These calculated values have been blurred a little, so none is exact.

The predicted vacancy formation energy for vacancy-assisted diffusion of substitutional Mg on Ir sites in fcc iridium (Fm-3m, #225), using approximate r²SCAN, is about 1.09 eV.
As for Pd migration by the vacancy mechanism in Nb (Im-3m, bcc, on Nb's site, paired with a vacancy of Nb), the vacancy formation energy with approximate r²SCAN comes out at about 3.1 eV.
In the case of Nb migration by the vacancy mechanism in Ag (Fm-3m, fcc, on Ag's site, paired with a vacancy of Ag), the vacancy formation energy from approximate r²SCAN is 0.6 eV.
Within the approximate r²SCAN approximation, the vacancy formation energy for vacancy-assisted diffusion of substitutional Cr on Al sites in fcc aluminium (Fm-3m, #225) (remark: The lowest form has the vacancy as far from the guest as the definition allows, so they may repel, and be kept together only by the definition) takes the value about 0.12 eV.
System: vacancy-assisted diffusion of substitutional Ni on Pt sites in fcc platinum (Fm-3m, #225); functional: approximate r²SCAN; vacancy formation energy: 0.5 eV.
Entry for vacancy-assisted diffusion of substitutional Pt on Cu sites in fcc copper (Fm-3m, #225): approximate r²SCAN vacancy formation energy = about 1.35 eV.
The approximate r²SCAN vacancy formation energy for Ti migration by the vacancy mechanism in Rh (Fm-3m, fcc, on Rh's site, paired with a vacancy of Rh) is about 1.9 eV.
Approximate r²SCAN puts the vacancy formation energy for Si migration by the vacancy mechanism in Cu (Fm-3m, fcc, on Cu's site, paired with a vacancy of Cu) at about 1.21 eV.
What does approximate r²SCAN give for the vacancy formation energy of vacancy-assisted diffusion of substitutional W on Pt sites in fcc platinum (Fm-3m, #225)? 0.57 eV.
Applied to vacancy-assisted diffusion of substitutional Pd on Al sites in fcc aluminium (Fm-3m, #225), approximate r²SCAN gives the vacancy formation energy as about 0.95 eV.
This section concerns vanadium migration by the vacancy mechanism in Au (Fm-3m, fcc, on Au's site, paired with a vacancy of Au), whose vacancy formation energy in approximate r²SCAN is 0.62 eV.
The approximate r²SCAN number for the vacancy formation energy of vacancy-assisted diffusion of substitutional Au on Al sites in fcc aluminium (Fm-3m, #225) is about 1.08 eV.
